Surrogate-model predictions

* I4/m Ba2CaWO6(112) on P-3m1 La2O3(0001): ML-predicted r²SCAN+rVV10 work of separation 1.39 J/m^2
* ZrO2(111) (baddeleyite type)/Au(001) interface: ML-predicted r²SCAN+rVV10 (remark: this method failed a lab check: a work of adhesion's change between two substrates) work of separation 0.73 J/m^2
* P42/mnm RuO2(101) on Pn-3m Cu2O(110): ML-predicted r²SCAN+rVV10 (remark: this method failed a lab check: work of separation) work of separation 1.38 J/m^2
* P63/mmc Re(0001) on Pm-3m ScPd3(111): ML-predicted r²SCAN+rVV10 work of separation 4.5 J/m^2
* Fd-3m YIr2(111) on Pm-3m MgAg(100): ML-predicted r²SCAN+rVV10 work of separation 2.77 J/m^2
* Cmcm KCuO2(010) on I4/mmm BaO2(001): ML-predicted r²SCAN+rVV10 work of separation 0.24 J/m^2
* Pm-3m ZrRu(110) on Fm-3m Rb2O(111): ML-predicted r²SCAN+rVV10 (remark: this method failed a lab check: work of separation) work of separation 0.52 J/m^2
* Fm-3m Ag(111) on Pm-3m AuZn(111): ML-predicted r²SCAN+rVV10 work of separation 2.07 J/m^2
* Pa-3 CuS2(100) on I4/mmm Sr2TiO4(001): ML-predicted r²SCAN+rVV10 (remark: this method failed a lab check: work of separation) work of separation 0.57 J/m^2
* Pm-3m KZnF3(100) on Pm-3m BaSnO3(110): ML-predicted r²SCAN+rVV10 work of separation 1.62 J/m^2
* Im-3m Fe(100) on I-4 ZnGa2S4(100): ML-predicted r²SCAN+rVV10 (remark: this method failed a lab check: work of separation) work of separation 1.39 J/m^2
* Pm-3m MgAg(100) on P4/mmm NbRu(110): ML-predicted r²SCAN+rVV10 work of separation 2.82 J/m^2